Properties predicted by machine learning for real and hypothetical materials (not calculations).

Calculations on LiCaF5 [#62] with ML-r²SCAN yield a bulk modulus of 50.5 GPa.
Calculations on Se_F in Zn2PdS2F2 [#63] with an ML model of the study of a defect (r²SCAN+rVV10, against HSE06's band edges) (remark: further charges may be stable) yield a defect's formation energy in mid-gap, under the growth that favours it of 1.99 eV.
With ML-r²SCAN, we obtain for Cs3VO2(SO4)2 [#13] a hole mass of 37 m_e.
With ML-r²SCAN, we obtain for Zn4As4S7O7 [R-3] a bulk modulus of 32.0 GPa.